Estimated by a model fitted to DFT

α-Al2O3 in R-3c, Ag on Al's site next to Se on O's site | ML-predicted HSE06 | pair binding energy at total charge +2: 2.71 eV
α-GaN, Mn_Ga-Ni_i complex | ML-estimated HSE06 | complex binding energy, Mn_Ga(0) + Ni_i(+1) → Mn_Ga–Ni_i(+1): 0.91 eV
o-HfO2 in Pca21, As on O's site next to Si on Hf's site | ML-predicted HSE06 | binding energy (positive if they attract) (As_O(+1) + Si_Hf(0) → As_O–Si_Hf(+1)): 2.08 eV
4H-SiC, Lu on C's site next to interstitial F | ML-HSE06 | binding energy for E_F pinned at the valence band's top: 1.25 eV
germanium, extra, interstitial lithium atom paired with a Ni_i interstitial | ML-estimated HSE06 | binding energy evaluated at mid-gap: 0.11 eV